A fitted model's guesses for known or invented materials (not first-principles results):

According to ML-DFT-r2SCAN, Mg5Pt2Ga3 (C2/m) has a sunlight absorbed by an opaque piece of 33 %.
According to ML-DFT-r2SCAN, NbZr4W (F-43m) has a sunlight absorbed by an opaque piece of 38 %.